{"formula": "1L SnS₂/AuIn₂(111)", "xc": "ML-r²SCAN+rVV10", "unrelaxed work of separation W_sep [J/m2]": 0.64}
{"formula": "monolayer PtTe2 on Sc(0001)", "xc": "ML-r²SCAN+rVV10", "unrelaxed work of separation W_sep [J/m2]": 2.25}
{"formula": "1L HfS₂/VN(100)", "xc": "ML-r²SCAN+rVV10", "unrelaxed work of separation W_sep [J/m2]": 0.75}
{"formula": "1L SnO/IrTe₂", "xc": "ML-r²SCAN+rVV10", "unrelaxed work of separation W_sep [J/m2]": 0.32}
{"formula": "1L arsenene/CoSi₂(110)", "xc": "ML-r²SCAN+rVV10", "unrelaxed work of separation W_sep [J/m2]": 1.34}
{"formula": "1L PdSe₂/Co(0001)", "xc": "ML-r²SCAN+rVV10", "unrelaxed work of separation W_sep [J/m2]": 2.96}
{"formula": "1L WS₂/Ir(110)", "xc": "ML-r²SCAN+rVV10", "unrelaxed work of separation W_sep [J/m2]": 1.76}
{"formula": "1L ZrSe₃/In(101)", "xc": "ML-r²SCAN+rVV10", "unrelaxed work of separation W_sep [J/m2]": 0.85}